A fitted model's guesses for materials that may not exist (not first-principles results):

When CsK3MgAs2 (space group P63/mmc) is calculated with ML-r2SCAN+rVV10, the binding energy per atom relative to free atoms (SOC included) is 2.2 eV/atom.

We ran ML-DD-RSH-CAM on F vacancy in RbSnF3 (space group P21/c) (remark: further charges may be stable) and found that its charge-state transition level (0/+) under the CBM is 2.1 eV.